1. Na3Mg2AsO6 [C2/m]: ML-r2SCAN meta-GGA predicted least direct gap with spin-orbit coupling 4.11 eV
2. Ba2NiO4 [I4/mmm]: ML-r2SCAN+U states at Fermi level with spin-orbit coupling 0.506 per eV per atom
3. Sn12Fe6Ge [Im-3]: ML-r2SCAN meta-GGA spin polarisation of current 42 %
4. Al7Ru2Sc3W27 [P-6]: ML-r2SCAN meta-GGA Young's modulus 286 GPa
5. Ga2Se4Te [I4/m]: ML-r2SCAN+rVV10 and r2SCAN electron Frohlich coupling 0.65
6. BaCuScSeTe2 [Cmcm], thulium atom occupying a barium lattice site, in the growth that favours it most: ML-r2SCAN+rVV10 with HSE06 band edges (remark: further charges may be stable) formation energy with Fermi level at valence band top (charge 0) 1.73 eV
7. Ge14H10Cl2N2 [P21/c]: ML-r2SCAN+rVV10 shifted to the HSE06 gap onset of direct absorption at 1 per μm 1.77 eV
8. CoGaHf4 [I422]: ML-r2SCAN meta-GGA reflectance (633 nm) 56.5 %